Machine-learning estimates, not calculations

We ran ML-estimated hybrid DFT (HSE06) on Mg on Y's site next to Mg on Y's site in cubic Y2O3 (Ia-3) and found that its binding energy (positive if they attract) (Mg_Y(0) + Mg_Y(+1) → Mg_Y–Mg_Y(+1)) is 1.13 eV. When Al on Zr's site next to W on Zr's site in monoclinic ZrO2 (P21/c) is calculated with ML-estimated hybrid DFT (HSE06), the binding energy (positive if they attract) (Al_Zr(0) + W_Zr(+2) → Al_Zr–W_Zr(+2)) is 0.36 eV. When strontium at the aluminum position paired with boron at the aluminum position in zinc-blende aluminium arsenide (F-43m) is calculated with ML-predicted hybrid DFT (HSE06), the binding energy (positive if they attract) (between neutral defects) is 0.54 eV. We ran surrogate hybrid DFT (HSE06) on a gallium interstitial paired with tellurium at the nitrogen position in hexagonal gallium mononitride and found that its binding energy (positive if they attract) (Te_N(+1) + Ga_i(+3) → Te_N–Ga_i(+4)) is -1.07 eV. When zinc at the aluminum position paired with yttrium at the aluminum position in wurtzite aluminium nitride (P63mc) is calculated with estimated hybrid DFT (HSE06), the binding energy (positive if they attract) (Y_Al(0) + Zn_Al(-1) → Y_Al–Zn_Al(-1)) is 0.05 eV. We ran ML-predicted hybrid DFT (HSE06) on interstitial hydrogen paired with strontium at the silicon position in β-trisilicon tetranitride (P63/m) and found that its binding energy (positive if they attract) (Fermi level at the conduction band's bottom) is -0.66 eV. We ran ML-hybrid DFT (HSE06) on tantalum at the zinc position paired with beryllium at the indium position in indium gallium zinc oxide (P2/m) (ordered alloy structure) and found that its binding energy (positive if they attract) (between neutral defects) is 2.81 eV. When iron at the indium position paired with beryllium at the indium position in bixbyite diindium trioxide (Ia-3) is calculated with ML-predicted hybrid DFT (HSE06), the binding energy (positive if they attract) (Be_In(0) + Fe_In(0) → Be_In–Fe_In(0)) is 0.31 eV. When antimony at the gallium position paired with carbon at the arsenic position in zinc-blende gallium monoarsenide (F-43m) is calculated with ML-predicted hybrid DFT (HSE06), the binding energy (positive if they attract) (Fermi level at the conduction band's bottom) is 0.75 eV. We ran ML-estimated hybrid DFT (HSE06) on an oxygen interstitial paired with aluminum at the hafnium position in hafnium(IV) oxide (Pca21) and found that its binding energy (positive if they attract) (Al_Hf(0) + O_i(0) → Al_Hf–O_i(0)) is 1.07 eV. When interstitial nitrogen paired with a substitutional oxygen dopant in cubic diamond (carbon) is calculated with estimated hybrid DFT (HSE06), the binding energy (positive if they attract) (O_C(0) + N_i(-1) → O_C–N_i(-1)) is 3.84 eV. We ran ML-predicted hybrid DFT (HSE06) on oxygen at the carbon position paired with barium at the silicon position in 3C-carborundum (F-43m) and found that its binding energy (positive if they attract) (Ba_Si(0) + O_C(+2) → Ba_Si–O_C(+2)) is 2.45 eV. When C on B's site next to Sr on B's site in h-BN (P63/mmc) is calculated with estimated hybrid DFT (HSE06), the binding energy (positive if they attract) (C_B(+1) + Sr_B(-1) → C_B–Sr_B(0)) is 2.13 eV. We ran estimated hybrid DFT (HSE06) on interstitial manganese paired with a substitutional germanium dopant in elemental silicon-I and found that its binding energy (positive if they attract) (Fermi level at the valence band's top) is -0.01 eV. We ran surrogate hybrid DFT (HSE06) on As on O's site next to Mo on Al's site in rhombohedral LaAlO3 (R-3c) and found that its binding energy (positive if they attract) (Fermi level at the valence band's top) is -3.21 eV. When tin at the titanium position paired with lithium at the titanium position in anatase titanium(IV) oxide is calculated with ML-predicted hybrid DFT (HSE06), the binding energy (positive if they attract) (Li_Ti(-1) + Sn_Ti(0) → Li_Ti–Sn_Ti(-1)) is 0.12 eV.